ML estimates for possibly hypothetical materials.

Formula & Symmetry & System & Functional & Remark & Result \\
\hline
trigonal RbNa$_2$LuTa$_2$O$_8$ & P$\bar{3}$m1 & - & ML-r²SCAN & - & effective mass of electrons 0.56 m0 \\
cubic Tl2PtCl6 (111)/SiO2 (101) [P4_12_12] interface & - & - & ML-r²SCAN+rVV10 & this method failed a lab check & interfacial work of separation 0.98 J/m² \\
MgPd(100) (Pm$\bar{3}$m) on top of Ga$_7$Te$_{10}$(01$\bar{1}$2) (R32) & - & - & ML-r²SCAN+rVV10 & this method failed a lab check & interfacial work of separation 1.73 J/m² \\
glassy aluminum silicon lanthanum oxide (Al$_{0.72}$Si$_{0.25}$La$_{0.03}$O$_{1.625}$) & - & - & ML-r²SCAN & a learned potential made the glass & formation energy -3.09 eV/atom \\
monoclinic trisodium orthovanadate & C2/m & - & ML-r²SCAN & - & estimated E$_{gap}$ 4.13 eV \\
Sb$_2$Te$_3$(0001) (R$\bar{3}$m) on top of B$_6$As(0001) (R$\bar{3}$m) & - & - & ML-r²SCAN+rVV10 & this method failed a lab check & interfacial work of separation 1.26 J/m² \\
Pbcn Mo2C(111) on I4/mmm Pr2O2Te(103) & - & - & ML-r²SCAN+rVV10 & this method failed a lab check & interfacial work of separation 1.89 J/m² \\
InReAs8SeS3 & P2/c & - & ML-r²SCAN+rVV10 & - & effective mass of electrons 0.71 m0 \\
β-Al$_{0.75}$In$_{0.5}$Ga$_{0.75}$O$_3$–β-AlGaO$_3$ heterointerface (substrate: β-Al$_{1.5}$In$_{0.25}$Ga$_{0.25}$O$_3$(001)) & - & - & an ML model of a dielectric-dependent hybrid + spin-orbit coupling & this method failed a lab check & band offset CBM(β-AlGaO$_3$) − CBM(β-Al$_{0.75}$In$_{0.5}$Ga$_{0.75}$O$_3$) 0.98 eV \\
tetragonal CrCoIrGa & I$\bar{4}$m2 & - & ML-r²SCAN & - & ħω_p 2.78 eV \\
Al0.1875Ga0.8125N/In0.25Al0.75N on Al0.0625Ga0.9375N(0001) & - & - & ML-HSE06 + spin-orbit coupling & this method failed a lab check & band offset VBM(Al$_{0.1875}$Ga$_{0.8125}$N) − VBM(In$_{0.25}$Al$_{0.75}$N) 0.04 eV \\
BaCd3Pd2O8 & P21 & - & ML-r²SCAN & without LO-TO splitting & maximum zone-center phonon frequency (no LO-TO splitting) 618 cm-1 \\
bilayer IrNiTe4 & - & - & ML-r²SCAN+rVV10 & this method failed a lab check & work of adhesion 0.747 J/m² \\
triclinic Mg$_4$P$_6$O$_{19}$ & P$\bar{1}$ & - & ML-r²SCAN & - & ion-clamped dielectric constant 2.49 \\
orthorhombic Ni$_2$Pd$_3$Pt$_3$ & Immm & - & ML-r²SCAN & - & enthalpy of formation -0.07 eV/atom \\
monoclinic CsLi$_2$TaSi$_4$O$_{12}$ & C2 & - & ML-r²SCAN & without LO-TO splitting & maximum zone-center phonon frequency (no LO-TO splitting) 1133 cm-1 \\
tetragonal Ca$_2$FeSb$_6$Ir$_2$ & P4/mmm & - & ML-r²SCAN & - & estimated E$_{gap}$ 0.00 eV \\
monoclinic BaSn$_2$O$_2$(OH)$_2$ & P2$_1$/m & vacancy on the oxygen sublattice & ML-r²SCAN with HSE06 band edges & further charges may be stable & E(+/0) - E$_{VBM}$ 1.18 eV \\
monoclinic ScHO & P2$_1$/c & (1 0 0) surface plane, from the bulk band edges & ML-HSE & - & E$_{vac}$ − E$_{VBM}$ 6.94 eV \\
rhombohedral Pm$_6$BiO$_{12}$ & R$\bar{3}$ & (01$\bar{1}$5) surface plane & ML-RPBE & - & CO adsorption energy (RPBE) -0.98 eV \\
orthorhombic AgAu$_5$Zn$_6$ & Immm & - & ML-r²SCAN & - & estimated E$_{gap}$ 0.00 eV \\
Cu$_3$Au(111)/ZrO2-terminated BaZrO$_3$(001) & - & - & ML-r²SCAN+rVV10 with HSE06 band edges & - & electron injection barrier 1.85 eV \\
tetragonal ordered CdSe$_{0.75}$S$_{0.25}$ & I$\bar{4}$2m & - & ML-r²SCAN+rVV10 & - & bulk modulus 56 GPa \\
Be2Ge2As3P & C2 & Zn on Be's site, in the growth that favours it most & ML-r²SCAN with HSE06 band edges & further charges may be stable & formation energy (E$_F$ = E$_g$/2) 0.14 eV \\
orthorhombic PmBO$_3$ & Pnma & (1 0 0) surface plane, from the bulk band edges & ML-HSE & 4f levels left out & E$_{vac}$ − E$_{VBM}$ 7.31 eV \\
β-calcium metaphosphate & - & (1 0 $\bar{1}$) surface plane, from the bulk band edges & ML-r²SCAN & - & E$_{vac}$ − E$_{VBM}$ 8.79 eV \\
Mg2NBr & Pna21 & - & ML-r²SCAN & - & shear modulus 26.7 GPa \\
monoclinic CuAl$_2$Br$_6$ & C2/c & - & ML-r²SCAN+U+rVV10 & - & enthalpy of formation -1.00 eV/atom \\
Pm-3m FeCo(110) on P4/nmm NdOCl(001) & - & - & ML-r²SCAN+rVV10 with HSE06 band edges & this method failed a lab check; 4f levels left out & electron injection barrier 2.12 eV \\
triclinic Y$_7$Cu$_3$Te$_{12}$ & P1 & neutral vacancy on the yttrium sublattice, Y-rich growth conditions & ML-r²SCAN+rVV10 & - & energy of formation 5.09 eV \\
Zn4TeSe3 & R3m & Co on Zn's site & ML-r²SCAN+rVV10 with HSE06 band edges & further charges may be stable & E(0/−) - E$_{VBM}$ 1.34 eV \\
monoclinic ordered In$_{0.25}$Ga$_{0.75}$N & C2/c & iron at the indium position, at the allowed chemical potentials that minimize its formation energy & ML-r²SCAN with HSE06 band edges & further charges may be stable & formation energy (E$_F$ = E$_g$/2) 0.46 eV \\